| formula | symmetry | case | theory | remark | result |
|---|---|---|---|---|---|
| tetragonal CsHF2(101) surface | I4/mcm | from the bulk band edges | ML-r²SCAN | - | E_vac − E_VBM 7.36 eV |
| spinel CuRh2Se4 | - | - | ML-r2SCAN+rVV10 | - | formation energy per atom -0.47 eV/atom |
| W | Pm-3n | dilute Pt solute | ML-r²SCAN | - | solution energy relative to the elemental solute -0.06 eV |
| Hf0.39Al0.34Ba0.27Ox glass | - | - | ML-r2SCAN with HSE06's shift | a learned potential made the glass; this method failed a lab check | predicted Tauc gap 5.56 eV |
| hexagonal TcBe3(20-21) surface | P63/mmc | - | ML-RPBE | - | DFT (RPBE) adsorption energy for H* -0.60 eV |
| orthorhombic CoWO3F2 | Cmcm | - | ML-HSE06 | - | predicted bandgap energy 3.93 eV |
| tetragonal La2Mg5Si2Ni4Ge3 | P4/mmm | - | ML-r²SCAN | - | formation energy per atom -0.53 eV/atom |
| R-3m Ba3P2O8(0001) on Pbcm PbO(100) | - | - | ML-r2SCAN+rVV10 with HSE06 band edges | - | ΔEv (film relative to the substrate) -0.21 eV |
| orthorhombic SrMn10O15 | Cmce | - | ML-r2SCAN+U | - | predicted bandgap energy 0.41 eV |
| rhombohedral Ca4ZnSiAg2Sn2Se12 | R3 | neutral vacancy on the selenium sublattice, Se-rich | ML-r²SCAN | - | defect formation enthalpy ΔHf 1.23 eV |
| trigonal BaScHO2 | P3221 | at 300 K | ML-r²SCAN | - | κL (isotopically pure) 4.5 W/(m K) |
| TiB/H-terminated diamond(111) interface | - | - | ML-r2SCAN with HSE06 band edges | this method failed a lab check | Ec − EF at the interface 4.72 eV |
| HfMgSnPdO6 | I4/m | (110) surface | ML-r²SCAN | - | H adsorption energy (r2SCAN) -0.79 eV |
| monoclinic BiYSe(100) surface | C2/m | - | an ML model of the study of adsorption in HSE06 (starting from r2SCAN+rVV10's structures) | - | H adsorption energy (HSE06) 0.41 eV |
| tetragonal La2TcF10 | I4/mmm | - | ML-r2SCAN0 | without LO-TO splitting | highest phonon wavenumber at q = 0 (without LO–TO splitting) 646 1/cm |
| Si3Lu on amorphous SiO2 | - | - | ML-r²SCAN | a learned potential made the glass; this method failed a lab check | gate electrode EWF 3.89 eV |